compound  space group  case  theory  remark  (0/−) CTL above the VBM [eV]
Ba₃P₆O₆N₈  P3̄  C incorporated on the N sublattice  ML-HSE06  further charges may be stable  1.5
Mg₂Al₄Si₅O₁₈  Cccm  Ag incorporated on the Mg sublattice  ML-r2SCAN with HSE06 band edges  further charges may be stable  3.1
SiS2  P21/c  As on S's site  ML-DD-RSH-CAM  further charges may be stable  2.9
TmBiTe₃  P2₁/m  Bi self-interstitial  ML-r2SCAN+rVV10 with HSE06 band edges  further charges may be stable; 4f levels left out  1.3
In₂SiAg₈F₁₈  P4₂/mcm  In monovacancy  ML-DD-RSH-CAM  further charges may be stable  2.4
Zn3O(SO4)2  P21/m  N on O's site  ML-HSE06  further charges may be stable  1.8
Cu2AlBS4  I-4  N on S's site  ML-HSE06  further charges may be stable  0.5
FrNb₃O₈  Cmcm  Nb monovacancy  ML-r2SCAN with HSE06 band edges  further charges may be stable  1.6
Sr6CaHf(BO3)6  R-3  Al on Hf's site  ML-r2SCAN with HSE06 band edges  further charges may be stable  1.5
HfO₂  Pca2₁  Al incorporated on the Hf sublattice  ML-HSE06  further charges may be stable  0.9
SrPb₂O₃  C2/c  Cu incorporated on the Pb sublattice  ML-r2SCAN with HSE06 band edges  further charges may be stable  1.5
Mg₂GaPN₄  Pmn2₁  N on the Ga site  ML-r2SCAN with HSE06 band edges  further charges may be stable  2.1
BaBi₂O₆  P3̄1m  Sn incorporated on the Bi sublattice  ML-HSE06  further charges may be stable  1.2
Ge2SeS  P21/m  Sb on Ge's site  ML-HSE06  further charges may be stable  1.2
Hf3TiO8  P-1  Al on Ti's site  ML-DD-RSH-CAM  further charges may be stable  1.8
ordered Sc₀.₂₅Al₀.₇₅N  Cm  Si incorporated on the Al sublattice  ML-r2SCAN with HSE06 band edges  further charges may be stable  4.9